ML estimates for materials that may not exist (not first-principles results).

Calculations on L21 YPd2Sn with ML-r2SCAN (remark: without LO-TO splitting) yield a highest Γ-point phonon frequency of 168 cm⁻¹.
With ML-r²SCAN+rVV10, we obtain for La4Sc4As3Se5 in I4/mmm, no. 139 (remark: without LO-TO splitting) a highest Γ-point phonon frequency of 257 cm⁻¹.